SrZnH4 (I41/a, no. 88); ML-r2SCAN; polaron binding energy for electrons 153 meV
Al2TiS5 (Cmc21, no. 36); ML-r2SCAN; vibrational Helmholtz free energy at 298 K 14 meV atom⁻¹
InGeTe3 (P321, no. 150), temperature: 300 K; ML-r2SCAN+rVV10; heat-capacity-weighted anharmonic linewidth-to-frequency ratio in percent 2.67
Ni3Se4 (R-3m); ML-r2SCAN+rVV10; C12 57 GPa
InPaGe2O8 (I-4m2, no. 119); ML-r2SCAN; polaron binding energy for electrons 328 meV
MnCu6NiBiO10 (Cm, no. 8); ML-r2SCAN+U; FM stabilisation energy against the most favourable competing order -18 meV per magnetic atom
GaCu5Al2 (P4/mmm, no. 123); ML-r2SCAN; fraction of daylight transmitted by a 10-nm-thick film 21.4 %
Rb2WS4 (rubidium tetrathiotungstate) (Pnma, no. 62); ML-r2SCAN+rVV10; ρ_calc 3.92 g/cm³
Cu4ZnBi (C2/m, no. 12); ML-r2SCAN; Im ε_inter at ħω = 1.5 eV 29.0
Mg4Se3S (Pm-3m); ML-r2SCAN; universal anisotropic index 0.042
BaLaAlTiO6 (R-3m, no. 166); ML-r2SCAN; m_h* along c 2.60 mₑ
AlGePS (P3m1, no. 156); ML-r2SCAN+rVV10; Poisson's ratio 0.230
Mg15Ga (P-6m2, no. 187); ML-r2SCAN; lightness (L*) 95.9
Ra2MgF6 (P-3m1, no. 164); ML-r2SCAN; largest phonon band gap 28 cm-1
Hg9H14Pb3Br4O4 (P-1, no. 2); ML-r2SCAN+rVV10 shifted to the HSE06 gap; predicted optical absorption onset relative to E_g 0.244 eV
Sm3(BO3)Se3 (P-1); ML-r2SCAN (remark: 4f levels left out); predicted dE_g^dir/d ln V 1.93 eV
LaPa2InSe8 (C2/m, no. 12), temperature: 300 K; ML-r2SCAN+rVV10; lattice thermal diffusivity 1.07 mm²/s
TaRu8 (Pbcm, no. 57); ML-r2SCAN; C33 540 GPa
Fe(110)/LiTaO3(11−20) (lithium niobate type) interface; ML-r2SCAN+rVV10; interfacial distance 1.44 Å
AgCd2GaS4 (I-42m), Ba on Ag's site; ML-r2SCAN with HSE06 band edges (remark: further charges may be stable); (+1/0) charge transition level below the CBM 0.01 eV
Ga2Te5 (digallium pentatelluride) (Cmc21, no. 36), substitutional F impurity at the Te site, at the chemical potential limit most favorable to the defect; ML-r2SCAN+rVV10 with HSE06 band edges (remark: further charges may be stable); charge-state +1 formation energy (E_F at the VB maximum) 0.57 eV
Ir(001)/Mo2C(111) (ζ-Fe2N type) interface; ML-r2SCAN+rVV10; interfacial distance 1.52 Å
TaFe4Ge4 (I4/m, no. 87); ML-r2SCAN; universal anisotropic index 2.20
Y8TcSi7O28 (P-421m); ML-PBEsol+U; integrated intensity of the strongest infrared absorption band 4696 km/mol